Surrogate-model predictions

Crystal  System  Method  Result
wurtzite GaN  extra Cu atom between lattice sites and substitutional Mn on the Ga site on neighbouring sites  ML-estimated HSE06  complex binding energy, Mn_Ga(0) + Cu_i(+1) → Mn_Ga–Cu_i(+1) 0.84 eV
β-Si3N4  Be_Si substitutional defect next to substitutional P on the Si site  ML-HSE06  binding energy of the complex formed via Be_Si(-1) + P_Si(+1) → Be_Si–P_Si(0) 0.9 eV